{"compound": "Tl2HfTe3", "space_group": "C2/m", "method": "ML-r2SCAN+rVV10", "electron density of states mass [m_e]": 1.47}